README: all listed values are machine-learned estimates of what the stated method would give and should not be cited as calculations or measurements. Some random noise has been added.

Next is a single B interstitial at the interface of alpha-FeSi2 (tetragonal) on SiGe(001) (remark: an idealized interface), where ML-predicted r2SCAN puts the segregation energy (energy change on moving the dopant from inside the semiconductor to its most stable interface site) at -3.48 eV.
ML-predicted r2SCAN | Ta2C(01-11) (anti-CdI2 structure) coated with Sr(111), with a sheet density of 9.3e14 F atoms per cm² at the boundary (remark: not checked against measurements) | relaxed work of separation (impurity left on the energetically preferred surface) | about 1.2 J/m²
With exchange and correlation described by ML-predicted HSE06, the incremental interstitial binding energy for a single Fe interstitial added to a monovacancy with four In substituted in its first shell in silicon (remark: all defects neutral) is 1.9 eV.
We report the ML-predicted HSE06 total vacancy-dopant binding energy for a single BAlV defect in germanium (remark: all defects neutral) as about 0.69 eV.
The binding energy obtained with ML-predicted HSE06 for orthorhombic Si2N2O with the vanadium interstitial sitting right next to C on the O sublattice (remark: all defects neutral) is about 5.82 eV.
The relaxed work of separation (cost per unit area of detaching the film, with the impurity on the more favourable face) for Pb(001) bonded to NiSi(011) (MnP structure) with 0.88 ML of C in between (remark: this method has passed no lab check, and failed one on pairs that react), according to ML-predicted r2SCAN+rVV10, is 1.02 J/m2.
Our ML-predicted r2SCAN estimate of the segregation energy (best interface site versus semiconductor bulk, negative values favour pile-up) for ScNi2Ga on Si(110) with substitutional Ge at the interface (remark: an idealized interface) is -0.3 eV.
The ML-predicted HSE06 value of the defect-pair binding energy (all species neutral, positive for attraction) for a defect pair in fluorite CaF2 with Li occupying one Ca site next to Bi occupying one F site is about 4.7 eV.
Next is the Ru interstitial sitting between the Hf5Sn3 film and the SiGe(110) surface (remark: an idealized interface), where ML-predicted r2SCAN puts the segregation energy (best interface site versus semiconductor bulk, negative values favour pile-up) at -3.6 eV.
With the ML-predicted r2SCAN+rVV10 functional, the interfacial work of separation (both surfaces relaxed, impurity retained by the one that binds it more strongly) for Rh(111) on Ti-ended 312 MAX-type Ti3SiC2(0001) with N at an areal density of 3.5 nm^-2 between them (remark: this method has passed no lab check, and failed one on pairs that react) works out to 4.45 J/m2.
The entry for amorphous Ga2O3 on Si(001) with Pt at an interstitial site at the interface (remark: an idealized interface; a learned potential made the glass) records the ML-predicted r2SCAN interfacial segregation energy as -1.4 eV.
Estimated defect-pair binding energy for an extra Co atom between lattice sites in the first coordination shell of Mg at a site normally held by Si in SiGe, ordered as zinc blende (the real alloy is random) (remark: all defects neutral) (ML-predicted HSE06): 1.5 eV.
Entry for BeO (P63mc) with one Ni atom in an interstitial position sitting right next to substitutional Cu on the Be site: ML-predicted HSE06 binding energy (energy released when two neutral defects form a neutral pair) = 7.1 eV.
For the binding energy (drop in energy from two distant neutral defects to one neutral pair) of an extra Ti atom between lattice sites adjacent to a single Fe atom replacing Sc in bixbyite Sc2O3, ML-predicted HSE06 yields 3.6 eV.
Our ML-predicted HSE06 estimate of the neutral binding energy (referenced to the two isolated neutral defects, positive if pairing is favoured) for the Fe_i defect and a single W interstitial side by side in C (Fd-3m) is 4.40 eV.
The value we adopt for the ML-predicted r2SCAN+rVV10 relaxed work of separation of the Cd(0001)/HfO2(110) (polar orthorhombic hafnia structure) interface after the addition of Mg impurities at 5.5e14 cm⁻² (remark: this method failed a lab check: a work of adhesion's change between two substrates) is 1.7 J/m².
Modelling the nearest-neighbour configuration of substitutional In and the S_Si substitutional defect in Si (remark: all defects neutral) with ML-predicted HSE06, one finds that the defect-pair binding energy is 2.47 eV.
